Surrogate-model predictions

Q: What does surrogate DFT-HSE06 give for the Mo_{C}-B_{Si} complex in 4H-SiC?
A: The E_b (> 0 is attractive) for (B_{Si}–Mo_{C})^1- from B_{Si}^1- + Mo_{C}^0 is 1.43 eV.

Q: What does ML-predicted DFT-HSE06 give for interstitial Co next to interstitial H in β-Ga2O3 (C2/m)?
A: The E_b (> 0 is attractive) for (Co_{i}–H_{i})^3+ from Co_{i}^2+ + H_{i}^1+ is -0.69 eV.

Task: estimate the ML-DFT-r2SCAN result for interstitial Fe (Fe_{i}) diffusion in GaN (q=+3).
Answer: migration barrier 1.51 eV

Q: What does ML-predicted DFT-HSE06 give for the Ni_{i}-Sr_{Zr} complex in m-ZrO2 (remark: shallow levels aren't counted)?
A: The trap level E_t − E_v (2+/1+) is 0.72 eV.

Q: What does ML-DFT-HSE06 give for the Li_{i}-Sb_{Si} complex in Si?
A: The E_b (> 0 is attractive) for (Sb_{Si}–Li_{i})^2+ from Sb_{Si}^1+ + Li_{i}^1+ is -0.4 eV.

Task: estimate the surrogate DFT-HSE06 result for the C_{i}-Re_{Si} complex in α-quartz SiO2 (P3221) (remark: shallow levels aren't counted).
Answer: trap level E_t − E_v (1+/0) 3.93 eV

Task: estimate the surrogate DFT-HSE06 result for the Sr_{Hf}-Na_{Hf} complex in monoclinic HfO2 (P21/c).
Answer: E_b (> 0 is attractive) for (Na_{Hf}–Sr_{Hf})^0 from Na_{Hf}^0 + Sr_{Hf}^0 1.51 eV

Q: What does ML-DFT-HSE06 give for the C_{i}-Sc_{W} complex in 2H-WS2 (P63/mmc) (remark: shallow levels aren't counted)?
A: The trap depth E_c − E_t (1+/0) is 1.36 eV.

Task: estimate the surrogate DFT-HSE06 result for the Cr_{i}-Zn_{Al} complex in sapphire (Al2O3) (remark: shallow levels aren't counted).
Answer: trap level E_t − E_v (1+/0) 4 eV

Q: What does estimated DFT-HSE06 give for the Y_{Zr}-S_{O} complex in ordered Hf0.5Zr0.5O2 (Pc) (modeled as an ordered alloy)?
A: The E_b (> 0 is attractive) for neutral pair from neutral constituents is 1.28 eV.

Q: What does ML-DFT-r2SCAN give for Te migration by the vacancy mechanism in AlN (P63mc) (wurtzite, on N's site, paired with a vacancy of N, charge +2)?
A: The migration barrier is 4.87 eV.

Task: estimate the ML-predicted DFT-HSE06 result for I on N's site next to interstitial Fe in BN (F-43m) (remark: shallow levels aren't counted).
Answer: trap depth E_c − E_t (2+/1+) 2.17 eV